amorphous Si45Ti43Al12 oxide
functional: ML-r2SCAN with HSE06's shift
remark: a learned potential made the glass; this method failed a lab check
estimated Tauc gap: 4.48 eV